Machine-learning estimates, not calculations

1. hexagonal AlTi$_{4}$N$_{3}$(0001)/cubic CuI(110): estimated r2SCAN+rVV10 (remark: this method failed a lab check: work of separation) ideal work of separation (W$_{sep}$) 2.03 J m-2